Rough figures, taken from calculations and perturbed at random

formula & symmetry & system & method & remark & transition level above valence band (+1/0) [eV] \\
\hline
4H-SiC & P63mc & P on Si's site next to a vacancy of Si & approximate HSE06 hybrid DFT & P_Si–v_Si(+1) can rearrange into a lower defect; P_Si–v_Si can rearrange into a lower defect & 1.08 \\